# Approximate values from a learned model (not first-principles results)

With ML-r2SCAN, we obtain for orthorhombic Ba6 Hf3 Pd4 Sr18 W1 (Amm2) a product of resistivity and electron mean free path along the most favourable axis of 54.5 ×10⁻¹⁶ Ω m².
Calculations on orthorhombic Ag3 Al2 Ba1 (Cmcm) with ML-r2SCAN+rVV10 yield a product of resistivity and electron mean free path along the most favourable axis of 18.6 ×10⁻¹⁶ Ω m².
With ML-r2SCAN, we obtain for orthorhombic In1 Mg5 Rh6 (Immm) a product of resistivity and electron mean free path along the most favourable axis of 9.4 ×10⁻¹⁶ Ω m².
With ML-r2SCAN, we obtain for tetragonal Ag3 Fe1 Pt4 (P4/mmm) a product of resistivity and electron mean free path along the most favourable axis of 9.2 ×10⁻¹⁶ Ω m².